Surrogate-model predictions for possibly hypothetical materials (not first-principles results):

SnGeP2 (I-42d) | ML-r²SCAN | maximum longitudinal piezoelectric strain coefficient 1.2 pC/N
La$_4$N$_2$Se$_3$ (C2/c), As$_{\mathrm{Se}}$ | ML-r2SCAN+rVV10 with HSE06 band edges (remark: further charges may be stable) | (0/-) CTL below the CBM 1.39 eV
LiInMoO$_5$ (Pnnm) | ML-r2SCAN+U | estimated minimum direct energy gap 3.40 eV
Y$_2$HfO$_5$ (Cmcm) | ML-DD-r2SCANH with spin-orbit coupling | E$_g$^dir − E$_g$ (DD-r2SCANH) 0.085 eV